Output of a DFT surrogate for possibly hypothetical materials.

Hf2Si on AlN(0001) by ML-r²SCAN with HSE06 band edges (remark: this method failed a lab check) → n-type Schottky barrier 2.48 eV
La4Y8Pt9 [P-4] by ML-DFT (r2SCAN) → estimated band gap 0.00 eV
amorphous SiO2/HfO2 gate stack with 75% W–25% In oxide dipole layer by ML-DFT (r2SCAN) (remark: a learned potential made the glass; this method failed a lab check; the HfO2 is largely crystalline) → Vt shift -0.209 V
indium phosphide/InxGa1−xAs (x = 0.5625) heterojunction, coherently strained to (001)-oriented In0.82Al0.18As by ML-HSE06 + SOC (remark: this method failed a lab check) → VBM of InP relative to In0.5625Ga0.4375As -0.40 eV